# Estimates from a network trained on simulations

Ag2 F6 Pd1 Ra1 (#82) | ML-r2SCAN | band gap pressure coefficient: -29 meV/GPa
F2 Hf1 I4 K2 (#12) | ML-r2SCAN + spin-orbit coupling | r2SCAN+SOC band gap: 2.29 eV
Sc3In3Ga (R-3m) | ML-r2SCAN | absorptive part of the interband relative permittivity at 1 eV: 32.6
Ag1 C12 I1 Li24 O6 (#148) | ML-r2SCAN+rVV10 | predicted direct gap E_g,dir with spin-orbit coupling included: 1.90 eV
ordered MgSe₀.₅Te₀.₅ (#122), temperature: 300 K | ML-r2SCAN+rVV10 | frequency below which phonons contribute 50% of κ_L: 36.6 cm^-1
Ir7Y2 (P-31m) | ML-r2SCAN | C44: 74.0 GPa
Au1 Ge2 Sn3 Y3 (#189) | ML-r2SCAN | Poisson's ratio: 0.399
Cd2 Hg1 O1 S2 (#36) | ML-r2SCAN+rVV10 and r2SCAN | maximum energy harvesting figure of merit: 8.11 GPa
Au6 Mn1 Si1 (#123) | ML-r2SCAN | max. atomic-sphere spin moment m_s: 4.36 μ_B
Br6 Cr1 Ge1 Rb1 Tl1 (#5) | ML-r2SCAN+rVV10 | energy change from FM to the most stable non-FM ordering: -1 meV per magnetic atom
CsCdAgSe2 (Cmme) | ML-r2SCAN+rVV10 shifted to the HSE06 gap | n(0): 2.30
Tl2GeI4 (I4/mmm) | ML-r2SCAN+rVV10 | density of states effective mass for electrons: 0.73 m₀
Ag2 S2 Se2 Sn1 Sr1 (#5) | ML-r2SCAN | hole polaron binding energy: 26.6 meV
As6 N5 Nb18 V2 (#127) | ML-r2SCAN | lowest plasmon energy: 20.7 eV
Ga4 Sn1 Te7 (#31) | ML-r2SCAN+rVV10 and r2SCAN | electron Fröhlich coupling constant: 0.67
Mn1 Pd1 Zn3 (#150) | ML-r2SCAN | ρλ figure of merit along the worst transport axis: 23.1 ×10⁻¹⁶ Ω m²
HoYGa2O6 (Pmn21) | ML-r2SCAN | calculated density: 7.42 g/cm^3
Mn2 O6 Sn1 Zn1 (#146) | ML-r2SCAN+U | magnetization: 0.865 T
C₁₁H₉Cl₂NO₅ (#2) | ML-r2SCAN+rVV10 shifted to the HSE06 gap | Δn(λ → ∞): 0.44
Ce1 Ga1 Ni2 (#63) | ML-r2SCAN | absorptive part of the interband relative permittivity at 1.5 eV: 29.3
Al1 Sr2 Zn2 (#71) | ML-r2SCAN | DOS at E_F: 0.519 per eV per atom
Ag1 O6 Sb1 Te1 (#163) | ML-HSE06 | normal-incidence reflectivity from ε_∞: 0.097
Ge6 Sr1 (#194) | ML-r2SCAN | real part of the dielectric constant at a wavelength of 633 nm: 9.4
ordered Cd₀.₅Hg₀.₅Ga₂Se₂S₂ (#9) | ML-r2SCAN | Debye temperature θ_D from the average phonon frequency: 342 K